# Values estimated by a neural network for materials that may not exist (not first-principles results)

1. CsCa2GdSn12O16 [C2]: ML-HSE06 estimated band gap Eg 2.2 eV
2. MnGeSi3O9 [P-6c2, #188]: ML-HSE06 estimated band gap Eg 4.6 eV
3. SrHfMoN4 [P2_1/m, #11]: ML-HSE06 estimated band gap Eg 2.8 eV
4. ZnAl2GeAs4 [I-42m, #121]: ML-HSE06 estimated band gap Eg 1.6 eV